A fitted model's guesses

At the ML-HSE06 hybrid DFT level, C11H10N4O (space group Aea2, orthorhombic) shows a predicted band gap of 3.84 eV.

According to ML-HSE06 hybrid DFT, HfBeCd6O9 (space group R-3m, rhombohedral) has a predicted band gap of 1.88 eV.

According to ML-HSE06 hybrid DFT, Ba4HfTi3O12 (space group I4mm, tetragonal) has a predicted band gap of 3.55 eV.

At the ML-HSE06 hybrid DFT level, YCeH2Se2 (space group P-6m2) shows a predicted band gap of 2.39 eV.